# ML estimates for known or invented materials (not first-principles results)

| Formula | Space group | Case | Functional | Remark | Result |
|---|---|---|---|---|---|
| Al0.625Ga0.375As0.1875Sb0.8125/In0.1875Al0.1875Ga0.625As0.125Sb0.875 interface, (001) orientation, at the in-plane lattice constant of InP0.625Sb0.375 | - | - | ML-HSE06+SOC | this method failed a lab check | electron barrier from the first layer into the second -0.40 eV |
| tetragonal ordered Mg10.5Cd3.5SnSe16 | P43212, no. 96 | - | ML-r²SCAN+rVV10 | - | mean electron mass 0.263 electron masses |
| Mg5AgZn4 | P4/mmm | (110) surface | ML-r2SCAN | - | surface energy 0.82 J/m² |
| amorphous B50Si50 oxynitride with 7% N | - | - | ML-r2SCAN | a learned potential made the glass | static dielectric constant 3.73 |
| a-SiO2/(Al,P)Ox/a-HfO2 (Al:P = 50:50 in the interlayer) | - | - | ML-r2SCAN | a learned potential made the glass; this method failed a lab check; the HfO2 is largely crystalline | threshold shift -0.103 V |
| triclinic AsIn2O5 | P-1, no. 2 | (1-10) surface | ML-r2SCAN | - | surface energy 0.74 J/m² |
| Si25.4B12.7Na4.2O28.8N28.8 glass | - | - | ML-r²SCAN+rVV10 | a learned potential made the glass | Young's modulus 110 GPa |
| Ni5BeP | P4/mmm | - | ML-r2SCAN | - | energy of formation -0.34 eV per atom |
| a-SiO2/(Ga,Sm)Ox/a-HfO2 (Ga:Sm = 50:50 in the interlayer) | - | - | ML-r2SCAN | a learned potential made the glass; this method failed a lab check; the HfO2 is largely crystalline | threshold shift -0.249 V |
| tetragonal ordered InTe0.5S0.5 | I41/amd, no. 141 | neutral missing S atom (VS), S-rich regime | ML-r²SCAN+rVV10 | - | defect formation energy 1.62 eV |
| monolayer GaS on Sc(0001) | - | - | ML-r²SCAN+rVV10 | - | unrelaxed work of separation 5.98 J/m² |
| La12.1Ti11.1Nb10.4O66.4 glass | - | - | ML-r²SCAN with HSE06's shift | a learned potential made the glass; this method failed a lab check | predicted Tauc gap 4.42 eV |
| xenon tetrafluoride (100) covered by hafnium(0001) | - | - | ML-r²SCAN+rVV10 with HSE06 band edges | this method failed a lab check | electron barrier 1.43 eV |
| rhombohedral BaBi2Zr | R-3m, no. 166 | - | ML-r²SCAN+rVV10 | - | predicted band gap 0.00 eV |
| triclinic Dy6HfNa2O12 | P1, no. 1 | 300 K | ML-r²SCAN+rVV10 | - | isotopically pure lattice thermal conductivity 4.2 W/(m K) |
| amorphous As21Sb12Te67 | - | - | ML-r²SCAN+D3 | a learned potential made the glass | formation energy 0.09 eV/atom |
| amorphous Hf0.6Y0.4O1.8 on SiGe | - | - | ML-r²SCAN with hybrid band edges | a learned potential made the glass; this method failed a lab check | electron barrier 2.11 eV |
| rhombohedral Cu4O8Si3 | R-3m, no. 166 | 300 K | ML-r²SCAN+U | - | isotopically pure lattice thermal conductivity 17.7 W/(m K) |
| BeGa2SnN4 | Pmn21 | - | ML-evGW0 | - | predicted band gap 3.27 eV |
| orthorhombic O28SnTh3W2Zr7 | Pbcn, no. 60 | - | ML-r2SCAN | - | hole mass 4.4 m_e |
| monoclinic AsSe7Sn4 | Cm, no. 8 | - | ML-r²SCAN+rVV10 | - | plasma frequency 1.87 eV |
| Ni3Ge on 4H-SiC(000-1) | - | - | ML-r²SCAN with HSE06 band edges | this method failed a lab check | electron barrier 1.12 eV |
| hexagonal C2CrMn | P63/mmc, no. 194 | (10-11) surface | ML-r2SCAN | - | surface energy 2.34 J/m² |
| largely disordered TlZn gate electrode on a-ZrO2, with 4.5 interfacial O atoms per nm² | - | - | ML-r2SCAN | a learned potential made the glass; this method failed a lab check | effective work function 4.58 eV |
| SrF2 | Pnma | Li on Sr's site | ML-r²SCAN with HSE06 band edges | further charges may be stable | transition level above valence band (0/-1) 2.36 eV |
| In0.25Al0.75As0.125P0.875/AlP on GaAs(001) | - | - | ML-HSE06+SOC | this method failed a lab check | electron barrier from the first layer into the second -0.27 eV |
| hexagonal CoGa5La3 | P-62m, no. 189 | - | ML-r2SCAN | - | plasma frequency 2.24 eV |
| Hf17.5Al9.4Si8O65.1 glass | - | - | ML-r²SCAN+rVV10 | a learned potential made the glass | density 6.33 g/cm³ |
| AuSn(10-11) deposited on boron phosphide (110) | - | - | ML-r²SCAN+rVV10 | this method failed a lab check | work of separation 1.57 J/m² |
| orthorhombic CaHf2N4Sc | Imma, no. 74 | - | ML-r2SCAN | - | energy of formation -1.96 eV per atom |
| orthorhombic Li2Se3Zr | Cmc21, no. 36 | - | ML-HSE06 | - | predicted band gap 2.04 eV |
| triclinic AlS4SbTl2 | P-1, no. 2 | - | ML-r²SCAN+rVV10 | - | energy of formation -0.70 eV per atom |